Estimates for ideal, clean interfaces

formula, method, remark, work of separation W_sep [J m⁻²]
Nb3B2(100)/TcP3(100) stack, estimated r2SCAN+rVV10, this method failed a lab check: work of separation, 3.27